Within ML-r2SCAN meta-GGA, Al0.68Mg0.22Si0.1O1.44 glass (remark: a learned potential made the glass) is found to have an estimated band gap E_g including band-tail states of 3.99 eV.
Within ML-r2SCAN meta-GGA, Na3ScU2N6 (space group C2/m) is found to have a m_e* of 6.7 mₑ.
The (015) surface of Yb3Cu4Zn4 (space group Immm) was studied in ML-r2SCAN meta-GGA, where its work function Φ equals 3.50 eV.
Within ML-r2SCAN meta-GGA, W₃Ta deposited on amorphous SiO₂ (remark: a learned potential made the glass) is found to have an unrelaxed work of separation of 2.15 J/m².
Within ML-r2SCAN+rVV10, C₂₈H₁₄I₂N₄S₁₂ (space group #2) is found to have a bulk modulus of 12.5 GPa.
Within an ML model of the study of adsorption in HSE06 (starting from r2SCAN's structures), the (11-1) face of Ag₆P₂Ru₂S₃ (space group #12) is found to have an oxygen adsorption energy calculated with the HSE06 hybrid functional of 1.23 eV.
The (110) surface of NbRhTc2 (space group Fm-3m) was studied in ML-r2SCAN meta-GGA, where its work function Φ equals 4.54 eV.
Within ML-r2SCAN with HSE06 band edges, S(N) in B1 aluminum nitride (in the growth regime where the defect forms most readily) (remark: further charges may be stable) is found to have an E_form (E_F at midgap) of 4.28 eV.
Within ML-HSE06 hybrid DFT, the (110) face of yttrium niobate (space group #15) (from the bulk band edges) is found to have a VBM depth below vacuum of 6.33 eV.
Within ML-r2SCAN meta-GGA, crystalline HfTiC₂ deposited on amorphous ZrO₂, with 4.5 O/nm² at the interface (remark: a learned potential made the glass) is found to have an unrelaxed work of separation of 4.36 J/m².
Within ML-r2SCAN+rVV10, NiAl(110) on ZnTiO3(10−14) (ilmenite structure) (remark: this method failed a lab check) is found to have a work of separation (WoS) of 1.22 J/m².
Within ML-r2SCAN+rVV10, the Pb(110)–MoTe₂ monolayer interface is found to have an unrelaxed work of separation W_sep of 0.43 J/m².
ZnS(110) with a RuSb overlayer was studied in ML-r2SCAN meta-GGA, where its interface energy per unit area equals 1.02 J/m².
Within ML-r2SCAN meta-GGA, chromium(III) sulfide (space group #167) (remark: without LO-TO splitting) is found to have an ω_max(Γ) of 375 cm-1.
c-BN(001) with an YIn overlayer was studied in ML-r2SCAN meta-GGA, where its interface energy per unit area equals 2.22 J/m².
a delafossite PtCoO₂(01-12)/X₁-La₂SiO₅(100) junction was studied in ML-r2SCAN+rVV10 (remark: this method failed a lab check), where its work of interfacial separation equals 1.05 J/m².
monolayer PtTe2 on Pt(100) was studied in ML-r2SCAN+rVV10 with HSE06 band edges (remark: this method failed a lab check), where its E_c − E_F at the interface equals 1.00 eV.
Within ML-r2SCAN meta-GGA, Au₂Fe₉Nb₁₆La₃S₆ (space group #38) is found to have a bulk modulus of 131 GPa.
Within ML-r2SCAN meta-GGA, V₃IO₄ (space group #13) is found to have an estimated energy gap of 0.25 eV.
Within ML-HSE06 with spin–orbit coupling, InAs/In₀.₅Al₀.₅As, pseudomorphic on InAs(110) (remark: this method failed a lab check) is found to have a VBO (InAs relative to In₀.₅Al₀.₅As) of 0.13 eV.
Within ML-r2SCAN+rVV10, the (010) surface of Ba3Mo4Pt2W (space group Pmc21) is found to have a work function Φ of 2.07 eV.
tetragonal K₂HgO₂(001) on top of orthorhombic Rb₂P₃(111) was studied in ML-r2SCAN+rVV10 with HSE06 band edges, where its VBO (K₂HgO₂ relative to Rb₂P₃) equals -1.91 eV.
Within ML-r2SCAN meta-GGA, Mn3Ru (space group P63/mmc) is found to have a Drude plasma energy ħΩ_p of 3.18 eV.
A dilute Al solute in Sc (space group P6/mmm) was studied in ML-r2SCAN meta-GGA, where its solution energy relative to the elemental solute equals -1.02 eV.